Surrogate-model predictions

diamond-cubic germanium, Sb–vacancy pair moving on the Ge sublattice, q = +1
functional: surrogate DFT-r2SCAN
migration barrier: 0.98 eV

wurtzite aluminum nitride, substitutional Be on the Al site adjacent to an interstitial vanadium atom
functional: ML-predicted DFT-HSE06
binding energy of the complex (isolated defects minus complex) for p-type limit, EF = Ev: 1.88 eV

zinc-blende ZnSe, interstitial Hf diffusion, q = +1
functional: estimated DFT-r2SCAN
migration barrier: 1.53 eV

monoclinic hafnium dioxide [P2_1/c], As–In complex (As(O)–In(Hf))
functional: ML-estimated DFT-HSE06
remark: shallow levels aren't counted
transition level ε(+/0) measured from the VBM: 2.48 eV

rutile stannic oxide [P4_2/mnm], Zn–Cr complex (Zn(Sn)–Cr(i))
functional: ML-estimated DFT-HSE06
remark: shallow levels aren't counted
transition level ε(+/0) measured from the VBM: 2.39 eV

beta-silicon nitride, B–Mn complex (B(Si)–Mn(i))
functional: ML-predicted DFT-HSE06
binding energy of the complex (isolated defects minus complex) for B(Si)^{-} + Mn(i)^{-} → (B(Si)–Mn(i))^{2-}: -0.08 eV

alpha-stannous oxide, La–Mn complex (La(Sn)–Mn(i))
functional: surrogate DFT-HSE06
binding energy of the complex (isolated defects minus complex) for n-type limit, EF = Ec: 0.74 eV

α-aluminium oxide, Li–Zn complex (Li(Al)–Zn(Al))
functional: estimated DFT-HSE06
binding energy of the complex (isolated defects minus complex) for Li(Al)^{0} + Zn(Al)^{0} → (Li(Al)–Zn(Al))^{0}: 0.54 eV

2H-tungsten disulphide [P6_3/mmc], Cu–Y complex (Cu(W)–Y(W))
functional: surrogate DFT-HSE06
binding energy of the complex (isolated defects minus complex) for Cu(W)^{-} + Y(W)^{2-} → (Cu(W)–Y(W))^{3-}: 0.01 eV

hexagonal La2O3 [P-3m1], Al on La's site next to Si on La's site
functional: ML-estimated DFT-HSE06
binding energy of the complex (isolated defects minus complex) for neutral pair from neutral constituents: 0.21 eV

β-gallia, As–vacancy pair moving on the Ga sublattice, q = -1
functional: ML-estimated DFT-r2SCAN
migration barrier: 3.23 eV

B4 zinc(II) oxide, C–La complex (C(O)–La(Zn))
functional: surrogate DFT-HSE06
remark: shallow levels aren't counted
transition level ε(+/0) measured down from the CBM: 1.15 eV